ML estimates for known or invented materials (not first-principles results).

With ML-HSE06 with spin–orbit coupling, we obtain for the In0.875Ga0.125As0.125P0.875/ZnxCd1−xS (x = 0.5) heterojunction grown on Zn0.5625Cd0.4375Se(001) (remark: this method failed a lab check) a valence band step from the second layer to the first layer of 0.90 eV.

Calculations on ZnGa2O4(100) deposited on Si3Ge(210) [diamond structure (310)] with ML-r2SCAN+rVV10 (remark: this method failed a lab check) yield a work per unit area to separate the interface into two free surfaces of 2.50 J/m^2.

Calculations on TiRe(100) deposited on WSe2(0001) with ML-r2SCAN+rVV10 (remark: this method failed a lab check) yield a work per unit area to separate the interface into two free surfaces of 1.64 J/m^2.

Calculations on the AgYCaS3(201) surface (space group C2/m) with ML-DFT-r2SCAN yield an IP of 5.15 eV.

Calculations on LuZrSb (space group I4/mmm) with ML-DFT-PBEsol yield a bulk modulus B0 of 91 GPa.

With ML-DFT-r2SCAN, we obtain for InYLuSbO7 (space group Imma) an estimated VBM–CBM gap of 2.98 eV.

With ML-HSEsol, we obtain for Cd3Zn8Be4Po5Te10 (space group I-4) a total (electronic + ionic) dielectric constant of 10.5.

Calculations on AgMgCe (space group P-62m) with ML-DFT-r2SCAN yield a plasma frequency ωp of 2.61 eV.